Output of a DFT surrogate for possibly hypothetical materials (not first-principles results)

## monolayer MoSi2N4 on RuO2(110)
ML-r²SCAN+rVV10 with HSE06 band edges results
remark: this method failed a lab check
n-type SBH: 1.49 eV